All results below come from a machine-learned surrogate that estimates what the named method would give; none is a calculation or measurement. Some random noise has been added.

For the pair binding energy (energy of the isolated neutral defects minus that of the neutral pair) for an interstitial Zn atom taken up by a vacant O site in SrTiO3 (I4/mcm), the surrogate HSE06 value is 1.5 eV.
Property: relaxed separation work; system: IrO2(100) (rutile structure) coated with AgMg(110), with 4.7 H atoms per square nanometre at the boundary (remark: not checked against measurements); surrogate r2SCAN value: 2.57 J/m².
The surrogate HSE06 data give the defect-defect binding energy for the nearest-neighbour configuration of a single Pt interstitial and Br occupying one Se site in ZnSe (F-43m) (remark: all defects neutral) as about 0.8 eV.
The surrogate r2SCAN result for the relaxed work of separation (impurity left on the energetically preferred surface) of olivine-type BeAl2O4(100) coated with Pd(111), with C at a dose of 1.2e15 cm^-2 at the boundary (remark: not checked against measurements) is about 0.59 J/m2.
